Formula & Symmetry & Case & Theory & Remark & (+1/0) CTL above the VBM [eV] \\
\hline
Ba3ZrF10 & Cmcm & F vacancy & ML-r2SCAN with HSE06 band edges & further charges may be stable & 7.37 \\